Estimates, from a fitted model

Each compound, then its ML-estimated total thermal conductivity [W/(m K)]
DyLuO3: 3.04
Nd4Mn2As5: 2.09
CeBr4: 0.93
Sr3Pd2O7: 2.38
BaAl2GeS6: 1.01
Rb3Bi2I9Cl6: 0.313
CuCo0.6Sn1.4S4: 1.04
MnI: 1.72
CrAuSe2: 1.33
Er2Y2Dy2Si6O21: 3.43
Ta2AuF13: 1.20
NaDy(MoO4)2: 2.77
CuBr0.85I0.15: 0.84
LaBi12Ru4: 1.09
I4/mmm Lu(GeOs)2: 11.2
ScAsO4: 9.3